# Neural-network predictions

Calculations on a bilayer of Nb3SBr7 with ML-r2SCAN+rVV10 (remark: this method failed a lab check) yield a separation energy per unit area of 0.248 J m⁻².
Calculations on the β-Ga1.75In0.25O3/β-Lu2O3 heterojunction on a (−201) β-AlGaO3 substrate with an ML model of a dielectric-dependent hybrid + SOC (remark: this method failed a lab check) yield a band offset CBM(β-Lu2O3) − CBM(β-In0.25Ga1.75O3) of 1.97 eV.
Calculations on BaMn2O6 (barium manganese oxide) [P4/mmm, tetragonal] with ML-r²SCAN (remark: without LO-TO splitting) yield a top zone-centre optical mode of 780 cm⁻¹.
With ML-r²SCAN, we obtain for CuFeMo2O8 [C2/c] a formation enthalpy of -1.77 eV per atom.
Calculations on a (1-10) slab of SrMg8Cd3S12 (strontium magnesium cadmium sulfide) [P1, triclinic] with ML-RPBE yield a CH3 adsorption energy (RPBE) of 1.64 eV.
Calculations on the MoTe2 monolayer/a-Ti0.9Sr0.1O1.9 interface with ML-r2SCAN with hybrid band edges (remark: a learned potential made the glass; this method failed a lab check) yield a band offset CBM(Ti0.9Sr0.1O1.9) − CBM(MoTe2) of 0.21 eV.
With ML-r2SCAN+rVV10, we obtain for K3GaAs2 (potassium gallium arsenide) [P2_1/c, monoclinic] a m_h* of 4.0 mₑ.
Calculations on intermetallic CaSc2In2 [Fmmm, orthorhombic] with ML-r²SCAN yield a plasma energy ħω_p of 2.17 eV.
Calculations on Cs2Zr9Ge12Al5Sb2 [P-4m2, tetragonal] with ML-r²SCAN yield a formation enthalpy of -0.63 eV per atom.
Calculations on Be29GeTe24S6 [C2, monoclinic] with ML-HSEsol yield a predicted electronic band gap of 1.46 eV.
With ML-r²SCAN, we obtain for glassy Hf0.8W0.2O1.519N0.454 (remark: a learned potential made the glass) a zero-frequency dielectric constant of 20.3.
With ML-r2SCAN+rVV10, we obtain for amorphous Hf91Si9 oxide (remark: a learned potential made the glass) a Young's modulus of 144 GPa.